Machine-learning estimates, not calculations

wurtzite AlN (#186), arsenic-manganese pair (As_Al–Mn_i); estimated HSE; E_bind for As_Al^+ + Mn_i^+ ⇌ (As_Al–Mn_i)^2+ (energy cost of separating the pair) 0.58 eV
bromellite (BeO), copper-nitrogen pair (Cu_i–N_i); surrogate HSE; E_bind for Cu_i^2+ + N_i^0 ⇌ (Cu_i–N_i)^2+ (energy cost of separating the pair) 0.84 eV
α-quartz SiO2 (P3221), Mg on Si's site next to interstitial Fe; estimated HSE (remark: shallow levels aren't counted); E_c − ε(+/0) 5.32 eV
CaF2 (#225), Te_i migration, fluorite-type, doubly positive; estimated r²SCAN; migration barrier 1.68 eV
HfO2 (P21/c), I migration by the interstitial mechanism, monoclinic, charge +1; estimated HSE; migration barrier 1.88 eV
Si2N2O (#36), carbon-scandium pair (C_N–Sc_Si); ML-HSE; E_bind for Fermi level in the middle of the gap (energy cost of separating the pair) -0.93 eV
3C-SiC, arsenic-vacancy pair (As_Si–Vac_C); ML-HSE; E_bind for neutral defects (energy cost of separating the pair) 1.71 eV
zinc blende ZnSe, lithium-phosphorus pair (Li_Zn–P_Zn); ML-estimated HSE; E_bind for neutral defects (energy cost of separating the pair) 2.39 eV
AlAs (F-43m), I migration by the interstitial mechanism, zinc-blende, charge -1; surrogate HSE; migration barrier 1.21 eV
Al2O3 (#167), Ru_i migration, corundum, net charge 0; estimated HSE; migration barrier 2.44 eV
C (Fd-3m), Sc on C's site next to Te on C's site; ML-predicted HSE; E_bind for Sc_C^0 + Te_C^2+ ⇌ (Sc_C–Te_C)^2+ (energy cost of separating the pair) 2.24 eV
zinc blende InP (#216), arsenic-carbon pair (As_In–C_P); surrogate HSE; E_bind for As_In^+ + C_P^- ⇌ (As_In–C_P)^0 (energy cost of separating the pair) 0.58 eV
rutile GeO2 (P42/mnm), Sb on Ge's site next to interstitial C; surrogate HSE; E_bind for Fermi level at the valence band maximum (energy cost of separating the pair) -1.84 eV
zincite (ZnO), phosphorus-zirconium pair (P_O–Zr_Zn); surrogate HSE (remark: shallow levels aren't counted); ε(2+/+) − E_v 0.44 eV
diamond cubic Si (Fd-3m), As on Si's site next to Pd on Si's site; ML-predicted HSE (remark: shallow levels aren't counted); ε(0/-) − E_v 1.02 eV
Y2O3 (Ia-3), As migration by the interstitial mechanism, bixbyite, charge +1; ML-HSE; migration barrier 1.25 eV
In2O3 (#206), migration of the C_O–Vac_O pair, bixbyite, net charge 0; surrogate r²SCAN; migration barrier 2.15 eV
Si3N4 (P63/m), As migration by the vacancy mechanism, β-phase, on N's site, paired with a vacancy of N, charge +3; ML-r²SCAN; migration barrier 3.85 eV
ceria (CeO2) (Fm-3m), Be on Ce's site next to interstitial Cl; estimated HSE; E_bind for Be_Ce^+ + Cl_i^+ ⇌ (Be_Ce–Cl_i)^2+ (energy cost of separating the pair) 1.68 eV
Ga2O3 (C2/m), Mo migration by the vacancy mechanism, β-phase, on Ga's site, paired with a vacancy of Ga, charge 0; ML-r²SCAN; migration barrier 2.84 eV
anatase TiO2 (I41/amd), Cu on Ti's site next to In on Ti's site; ML-estimated HSE; E_bind for Cu_Ti^0 + In_Ti^0 ⇌ (Cu_Ti–In_Ti)^0 (energy cost of separating the pair) 0.61 eV
rhombohedral perovskite LaAlO3, calcium-silicon pair (Ca_La–Si_O); ML-predicted HSE; E_bind for Ca_La^- + Si_O^2- ⇌ (Ca_La–Si_O)^3- (energy cost of separating the pair) -0.11 eV
cubic BAs (F-43m), Se on As's site next to W on B's site; surrogate HSE; E_bind for Se_As^+ + W_B^0 + e⁻ ⇌ (Se_As–W_B)^0 (energy cost of separating the pair) 1.16 eV
YF3 (Pnma), I migration by the vacancy mechanism, orthorhombic, on F's site, paired with a vacancy of F, charge +1; ML-r²SCAN; migration barrier 2.23 eV